## RaRbAs in P63/mmc, #194, arsenic antisite on the rubidium site (AsRb)
ML-DD-RSH-CAM results
remark: further charges may be stable
acceptor level (0/-) above E_v: 0.99 eV

## PtSi3As2 in P1, #1, germanium on the arsenic site (GeAs)
ML-HSE results
remark: further charges may be stable
acceptor level (0/-) above E_v: 0.00 eV

## boron subarsenide in R-3m, #166, sulfur on the arsenic site (SAs)
ML-DD-RSH-CAM results
remark: further charges may be stable
acceptor level (0/-) above E_v: 3.25 eV

## MgSO4·H2O in C2/c, #15, interstitial oxygen (O_i)
ML-HSE results
remark: further charges may be stable
acceptor level (0/-) above E_v: 3.66 eV

## AgSnO5As in C2/c, #15, zirconium on the tin site (ZrSn)
ML-r2SCAN with HSE06 band edges results
remark: further charges may be stable
acceptor level (0/-) above E_v: 2.59 eV

## Li2AgNbS4 in Pmn21, Cd on Ag's site
ML-r2SCAN with HSE06 band edges results
remark: further charges may be stable
acceptor level (0/-) above E_v: 2.71 eV

## CaMg(CO3)2 in R-3, Au on Mg's site
ML-r2SCAN with HSE06 band edges results
remark: further charges may be stable
acceptor level (0/-) above E_v: 3.68 eV

## ZnAg2GeTe4 in I-4, #82, zinc antisite on the germanium site (ZnGe)
ML-r2SCAN+rVV10 with HSE06 band edges results
remark: further charges may be stable
acceptor level (0/-) above E_v: 0.10 eV

## CaCu2SiSe2S2 in Fmm2, #42, silicon vacancy (VSi)
ML-HSE results
remark: further charges may be stable
acceptor level (0/-) above E_v: 0.79 eV

## AlAgNa2P2 in Ibam, #72, phosphorus vacancy (VP)
ML-r2SCAN+rVV10 with HSE06 band edges results
remark: further charges may be stable
acceptor level (0/-) above E_v: 1.38 eV

## ordered Zr0.5Ti1.5Ga2O7 in P2/m, #10, titanium antisite on the gallium site (TiGa)
ML-r2SCAN with HSE06 band edges results
remark: further charges may be stable
acceptor level (0/-) above E_v: 4.01 eV

## RbRu(CN)3 in Fm-3m, Ba on Rb's site
ML-r2SCAN with HSE06 band edges results
remark: further charges may be stable
acceptor level (0/-) above E_v: 3.55 eV

## ZnCa2O3 in Cmc21, #36, arsenic on the oxygen site (AsO)
ML-HSE results
remark: further charges may be stable
acceptor level (0/-) above E_v: 2.46 eV

## Zr3SiO8 in I-42m, #121, tin on the zirconium site (SnZr)
ML-HSE results
remark: further charges may be stable
acceptor level (0/-) above E_v: 4.42 eV

## Cs2SeS in P21/c, Se vacancy
ML-HSE results
remark: further charges may be stable
acceptor level (0/-) above E_v: 2.30 eV

## GaSr2SiP in P21/m, #11, lanthanum on the gallium site (LaGa)
ML-HSE results
remark: further charges may be stable
acceptor level (0/-) above E_v: 0.49 eV